Surrogate-model predictions for real and hypothetical materials (not first-principles results):

compound  symmetry  functional  estimated energy band gap [eV]
LaZr₂CuAu₄  R3̄m, no. 166  ML-DFT-r2SCAN  0.00
Ag₂CdGeTe₄  I4̄, no. 82  ML-TASK  0.84
BaMnSnF₆  P3, no. 143  ML-r2SCAN+U  4.18
Cd₁₆Be₇SnO₂₄  Pm, no. 6  ML-r2SCANh  0.72